## non-crystalline 54.5ZrO₂–38.5MgO–7Y₂O₃ (mol%)
ML-r2SCAN+rVV10 results
remark: a learned potential made the glass
formation energy: -3.48 eV/atom

## WPd₂Mo₂In₅Zr₂ (R3m, rhombohedral)
ML-r2SCAN+rVV10 results
bulk modulus: 139 GPa

## Zn₁₆MgCa₂ (R3m, rhombohedral)
ML-r2SCAN+rVV10 results
predicted band gap: 0.00 eV

## MnCa₂S₄ (Cmmm, orthorhombic), at 300 K
ML-r2SCAN+rVV10 results
isotopically pure lattice thermal conductivity: 7.7 W/(m K)

## Li₃Sb(111) contacted by CuAl₂(110)
ML-r2SCAN+rVV10 with HSE06 band edges results
remark: this method failed a lab check
electron barrier: 0.75 eV

## non-crystalline 78SiO₂–14.6La₂O₃–7.3Ta₂O₅ (mol%)
an ML model of a learned potential results
density: 3.89 g/cm³

## BeTe(110)/NbB interface
ML-r2SCAN meta-GGA results
interface energy: 1.71 J/m²

## ZnS(110)/VNi₂Ga interface
ML-r2SCAN meta-GGA results
interface energy: 0.77 J/m²

## Sb(01-12)/GeSe monolayer contact
ML-r2SCAN+rVV10 with HSE06 band edges results
remark: this method failed a lab check
electron barrier: 1.02 eV

## Hg₀.₁₈₇₅Cd₀.₈₁₂₅Se₀.₈₇₅Te₀.₁₂₅/AlAsSb (Sb content 62.5%) heterojunction, coherently strained to (001)-oriented InAs
ML-HSE06 with spin–orbit coupling results
remark: this method failed a lab check
electron barrier from the first layer into the second: 1.16 eV

## AgFePO₅H (P-1, triclinic)
ML-r2SCAN+U and HSE06 results
electronic permittivity: 3.76

## Sr2ZnMoO6 (Fm-3m), (110) surface, from the bulk band edges
ML-r2SCAN meta-GGA results
ionization potential: 6.42 eV

## TlCs₂IBr₂ (I4/mmm, tetragonal)
ML-r2SCAN+rVV10 results
hole mass: 0.62 m_e

## Sn₂CdHgNa₄S₈ (P-4, tetragonal)
ML-HSE06 hybrid DFT results
predicted band gap: 2.78 eV

## SrCu2Ga (P63/mmc)
ML-r2SCAN meta-GGA results
formation energy: -0.26 eV per atom

## amorphous As24Si18Se44Te14
ML-r2SCAN+rVV10 results
remark: a learned potential made the glass
density: 4.03 g/cm³

## AuCu₄Zr₂Ge₃ (P-4m2, tetragonal)
ML-r2SCAN meta-GGA results
predicted band gap: 0.00 eV

## GeIrSe (C222, orthorhombic)
ML-HSE06 hybrid DFT results
electronic permittivity: 15.2

## TcNaCl₄ (P-1, triclinic)
ML-r2SCAN and r2SCAN+rVV10 results
electronic permittivity: 3.96

## (0 1 1) Be₂GeS₄ surface (Pmn2₁, orthorhombic)
ML-r2SCAN+rVV10 results
ionization potential: 6.64 eV

## ordered CaSe₀.₅S₀.₅ (P4/mmm, tetragonal)
ML-HSE06 hybrid DFT results
predicted band gap: 3.17 eV

## Si(111)/ScGe interface, with interfacial Zn
ML-r2SCAN with HSE06 band edges results
remark: this method failed a lab check
electron barrier: 0.39 eV

## (0 1 0) Zn₃Ca₂Ge surface (Pmc2₁, orthorhombic)
ML-r2SCAN meta-GGA results
surface energy: 0.96 J/m²

## MnSb(10-10)/BiInO₃(100) junction
ML-r2SCAN+rVV10 results
remark: this method failed a lab check
work of separation: 1.12 J/m²